Predictions of a model fitted to DFT for known or invented materials (not first-principles results).

We ran ML-DFT (r2SCAN) on a (110)-oriented surface of CaBi2PbO5 (I4mm, No. 107) (from the bulk band edges) and found that its VBM depth below vacuum is 4.56 eV. We ran ML-hybrid DFT (HSE06) on the (100) surface of MgCl2·H2O (Pnma) (from the bulk band edges) and found that its VBM depth below vacuum is 8.47 eV. When a (110)-oriented surface of Gd2Cu2O5 (Pnma, No. 62) (from the bulk band edges) is calculated with ML-hybrid DFT (HSE06), the VBM depth below vacuum is 5.61 eV. When a (110)-oriented surface of Ag2CdSiS4 (Pc, No. 7) (from the bulk band edges) is calculated with ML-r2SCAN+rVV10, the VBM depth below vacuum is 6.09 eV. We ran ML-DFT (r2SCAN) on a (111)-oriented surface of Li2C2 (Cmce, No. 64) (from the bulk band edges) and found that its VBM depth below vacuum is 5.70 eV. We ran ML-hybrid DFT (HSE06) on a (1-10)-oriented surface of Re4O9Cl8 (P-1, No. 2) (from the bulk band edges) and found that its VBM depth below vacuum is 7.52 eV. When a (001)-oriented surface of AgInCr2O8·2H2O (P-1, No. 2) (from the bulk band edges) is calculated with ML-hybrid DFT (HSE06), the VBM depth below vacuum is 7.56 eV. We ran ML-hybrid DFT (HSE06) on the (100) surface of Rb2Na(NLi2)3 (P42/m) (from the bulk band edges) and found that its VBM depth below vacuum is 2.40 eV.